Estimated by a model fitted to DFT

ML-r2SCAN+rVV10 run on Im-3m W(110) on Cmcm SrSn(001) finished: work of separation W_sep = 2.03 J/m^2
ML-r2SCAN+rVV10 run on tetragonal MnAl(001)/anti-ThCr2Si2-type La2BiO2(101) junction finished: work of separation W_sep = 1.87 J/m^2
ML-r2SCAN+rVV10 run on cubic Sc3InN(110)/orthorhombic Ir2Si(001) junction finished: work of separation W_sep = 3.7 J/m^2
ML-r2SCAN+rVV10 run on monoclinic MoO2(10-1)/tetragonal NbPd3(112) junction finished: work of separation W_sep = 2.42 J/m^2
ML-r2SCAN+rVV10 run on γ-Ni(111)/orthorhombic Ba2ZnSb2(110) junction (remark: this method failed a lab check: work of separation) finished: work of separation W_sep = 1.25 J/m^2
ML-r2SCAN+rVV10 run on orthorhombic Ru5Si3(110)/cubic SrTiO3(110) junction (remark: this method failed a lab check: work of separation) finished: work of separation W_sep = 1.77 J/m^2
ML-r2SCAN+rVV10 run on face-centered cubic Pt(100)/cubic TlBr(100) junction (remark: this method failed a lab check: work of separation) finished: work of separation W_sep = 0.98 J/m^2
ML-r2SCAN+rVV10 run on pyrochlore Bi2Ru2O7(111)/body-centered cubic Li(110) junction finished: work of separation W_sep = 3.22 J/m^2
ML-r2SCAN+rVV10 run on hexagonal Cd(10-10)/hexagonal FeSn(10-10) junction finished: work of separation W_sep = 1.5 J/m^2
ML-r2SCAN+rVV10 run on hexagonal GaN(11-20)/cubic perovskite SrMnO3(100) junction finished: work of separation W_sep = 3.06 J/m^2
ML-r2SCAN+rVV10 run on orthorhombic HfSi2(001)/face-centered cubic Th(100) junction finished: work of separation W_sep = 2.81 J/m^2
ML-r2SCAN+rVV10 run on tetragonal Ta2Ni(211)/bcc Cs(100) junction finished: work of separation W_sep = 1.03 J/m^2